Estimated by a model fitted to DFT

At the ML-predicted r2SCAN+rVV10 level, a film of TiB(001) on Sb(0001) shows a work of separation W$_{sep}$ of 1.96 J/m2.
At the ML-predicted r2SCAN+rVV10 level, a film of RuO$_{2}$(100) on MgH$_{2}$(110) (remark: this method failed a lab check: work of separation) shows a work of separation W$_{sep}$ of 2.27 J/m2.
According to ML-predicted r2SCAN+rVV10, a film of Sr$_{4}$As$_{2}$O(001) on SiO$_{2}$(001) (I$\bar{4}$2d) has a work of separation W$_{sep}$ of 2.74 J/m2.
At the ML-predicted r2SCAN+rVV10 level, a film of Ag(111) on Ta$_{2}$Ni(110) shows a work of separation W$_{sep}$ of 3.4 J/m2.